# Learned estimates of DFT results for known or invented materials (not first-principles results)

Crystal	Symmetry	Theory	Predicted absorption edge offset above E_g [eV]
monoclinic C7H5F2O2Re	P2_1/m	ML-r²SCAN+rVV10 shifted to the HSE06 gap	0.065
Pb4BiSb3O13	R3m	ML-r²SCAN shifted to the HSE06 gap	0.545
tetragonal Na4CsH12I5	I4_1/amd	ML-r²SCAN shifted to the HSE06 gap + SOC	0.109
rhombohedral MgSrTl2Cl6	R-3	ML-r²SCAN+rVV10 shifted to the HSE06 gap	0.097